Learned estimates of DFT results for possibly hypothetical materials (not simulated directly).

With ML-r2SCAN, we obtain for SrEu2PdO5 (P4/mbm) an E$_{form}$ of -2.56 eV atom⁻¹.

With ML-r²SCAN+rVV10 with HSE06 band edges, we obtain for a sulfur dopant on a nitrogen site in BN (P6$_3$/mmc) (remark: further charges may be stable) a trap level E$_t$ − E$_v$ (0/-) of 4.55 eV.

With ML-r²SCAN+rVV10 with HSE06 band edges, we obtain for interstitial S in BeS (P3) (in the growth that favours it most) (remark: further charges may be stable) a ΔH$_f$ (E$_F$ = E$_{VBM}$ + E$_g$/2) of 3.66 eV.

With ML-r²SCAN+rVV10, we obtain for the BiSnTe bilayer (remark: this method failed a lab check) a work of adhesion of 0.335 J/m^2.

Calculations on PrTc15Ni3Ge6Mo6 (P-3m1) with ML-r2SCAN yield a B$_0$ of 247 GPa.

Calculations on the Li$_2$Ni$_3$O$_5$ (111) surface (C2/m) with ML-r2SCAN yield an E$_{surf}$ of 1.07 J/m^2.

Calculations on O vacancy in ZnZrTa2O8 (I-4m2) with ML-DD-RSH-CAM (remark: further charges may be stable) yield a trap level E$_t$ − E$_v$ (+/0) of 4.88 eV.

With ML-HSE06, we obtain for the HgBe$_3$Se$_4$ (102) surface (I-42m) (from the bulk band edges) an ionisation energy of 6.17 eV.